Estimates from a network trained on simulations

With ML-r2SCAN+rVV10, we obtain for Se3Sr2Bi4 (C2/m) a density of states at the Fermi energy including spin-orbit interaction of 0.190 per eV per atom.

With ML-r2SCAN+rVV10, we obtain for TeSn3As4 (Pmn2_1) a density of states at the Fermi energy including spin-orbit interaction of 0.180 per eV per atom.